These calculated values have been blurred a little, so none is exact

α-Al2O3 [R-3c, no. 167], Y substituting for Al paired with C substituting for O (Y(Al)–C(O))
functional: approximate HSE
remark: C_O–Y_Al(+4) may not be converged; the host may rearrange around C_O–Y_Al(+4)
(+4/+3) thermodynamic transition level above the valence band edge: 1.69 eV

α-SnO, Ga substituting for Sn paired with Ga substituting for Sn (Ga(Sn)–Ga(Sn))
functional: approximate HSE
(0/-2) thermodynamic transition level above the valence band edge: 0.47 eV

wurtzite AlN, Ti substituting for Al paired with Ga substituting for Al (Ti(Al)–Ga(Al))
functional: approximate HSE
(0/-1) thermodynamic transition level above the valence band edge: 4.62 eV

bixbyite In2O3 [Ia-3], N on O's site next to Sn on In's site
functional: approximate HSE
(+1/0) thermodynamic transition level above the valence band edge: 1.24 eV

monoclinic ZnGaInO4 [P2/m, no. 10], O vacancy defect paired with Sn substituting for Ga (Vac(O)–Sn(Ga)), an ordered alloy
functional: approximate HSE
(+3/+1) thermodynamic transition level above the valence band edge: 0.82 eV

α-quartz SiO2 [P3221], As on Si's site next to Mg on Si's site
functional: approximate HSE
remark: the host may rearrange around As_Si–Mg_Si(+1)
(+1/0) thermodynamic transition level above the valence band edge: 0.98 eV

wurtzite GaN [P63mc], Cd on Ga's site next to Cd on Ga's site
functional: approximate HSE
(-1/-2) thermodynamic transition level above the valence band edge: 1.4 eV

o-HfO2 [Pca21, no. 29], O vacancy defect (Vac(O))
functional: approximate HSE
(-1/-2) thermodynamic transition level above the valence band edge: 5.53 eV

zircon-type HfSiO4, Y substituting for Hf paired with N substituting for O (Y(Hf)–N(O))
functional: approximate HSE
remark: N_O–Y_Hf(+4) may not be converged; the host may rearrange around N_O–Y_Hf(+1); the host may rearrange around N_O–Y_Hf(+4)
(+4/+1) thermodynamic transition level above the valence band edge: 1.55 eV

bromellite (BeO), B substituting for Be (B(Be))
functional: approximate HSE
(+1/-1) thermodynamic transition level above the valence band edge: 7.57 eV

2H-MoS2, Mo vacancy defect paired with Nb substituting for Mo (Vac(Mo)–Nb(Mo))
functional: approximate HSE
(-1/-2) thermodynamic transition level above the valence band edge: 1.02 eV

tetragonal ZrSiO4 [I41/amd, no. 141], O vacancy defect paired with an O vacancy defect (Vac(O)–Vac(O))
functional: approximate HSE
(-2/-3) thermodynamic transition level above the valence band edge: 6.12 eV